Values estimated by a neural network for materials that may not exist.

We ran ML-HSE06 + spin-orbit coupling on InxGa1−xP (x = 0.9375)/In0.6875Al0.3125As0.875Sb0.125 grown on AlAs0.6875Sb0.3125(001) and found that its predicted second layer's gap is 0.81 eV.
When K3Sr2PuO6 in C2/m is calculated with ML-r2SCAN shifted to the HSE06 gap, the Abbe number is 32.6.
When Sr2CaAl3RuRh in Pmm2 is calculated with ML-DFT (r2SCAN), the interband ε2 (0.75 eV) is 33.4.
When a lutetium vacancy (VLu) in LuNbO3 in Pbcm is calculated with ML-hybrid DFT (HSE06) (remark: further charges may be stable), the transition level below conduction band (0/-1) is 2.14 eV.
We ran ML-r2SCAN+U on Rb4Pu3Ni2Bi3O24 in Aea2 and found that its magnetisation is 0.068 T.
When WGe(SO4)2 in R-3m is calculated with ML-DFT (r2SCAN), the predicted gap slope with log volume is 0.46 eV.
We ran ML-DFT (r2SCAN) on BaGa2O4 in P21 and found that its Debye temperature is 344 K.
When AuBa3 in Pm-3m is calculated with ML-DFT (r2SCAN), the Debye temperature is 109 K.
We ran ML-DFT (r2SCAN) on a (11-24)-oriented Ti2Sn2N surface in P63/mmc and found that its tensile surface stress averaged over directions is 1.75 N/m.
When Ir3TaFe2 in P4/mmm is calculated with ML-DFT (r2SCAN), the elastic constant (C44) is 143.2 GPa.
When Ta5Nb2V in Pbam is calculated with ML-DFT (r2SCAN), the magnetisation is 0.004 T.
When Pu5Y3S8 in Imm2 is calculated with ML-DFT (r2SCAN), the lowest plasmon is 15.5 eV.